Estimates, from a fitted model

For each compound: ML-estimated cell parameter a [nm]; ML-estimated formation enthalpy [eV/atom]; ML-estimated melting point T_m [K]
(NH4)2OsI6 (Fm-3m) = 0.93, -0.34, 550
Sr₀.₄₃Ca₀.₅₇Al₂Ge₂ (P-3m1) = 0.415, -0.45, 1300
Na2CsGaH6 (Fm-3m) = 0.90, -0.24, 650